Rb6LiSc14As7S14 [R3, no. 146]; ML-r2SCAN+rVV10; shear modulus 33.2 GPa
Zr7AlCo16Ni8As10 [Cm, no. 8]; ML-DFT (r2SCAN); shear modulus 90 GPa
LaIrSn2Ge [I4mm]; ML-DFT (r2SCAN); shear modulus 42.7 GPa
Al3In2Ga3Te12 [Pm-3, no. 200]; ML-r2SCAN+rVV10; shear modulus 17.0 GPa
Hf2TiNi4Cr4 [Pm, no. 6]; ML-DFT (r2SCAN); shear modulus 71 GPa
Rb2PbSi3O9 [P63/m, no. 176]; ML-DFT (r2SCAN); shear modulus 41.1 GPa
AgSc(SeO3)2 [Pnma, no. 62]; ML-DFT (r2SCAN); shear modulus 25.3 GPa
LiZr2Zn3 [R-3m]; ML-DFT (r2SCAN); shear modulus 55 GPa
C8H7PaO3S [P21/m]; ML-r2SCAN+rVV10; shear modulus 8.6 GPa
Mg6In3Cu13Si2 [Fm-3m, no. 225]; ML-DFT (r2SCAN); shear modulus 48.4 GPa
K2HgGeS4 [C2/m, no. 12]; ML-DFT (r2SCAN); shear modulus 10.2 GPa
CrTeSe4 [P2/m]; ML-DFT-PBEsol; shear modulus 20.7 GPa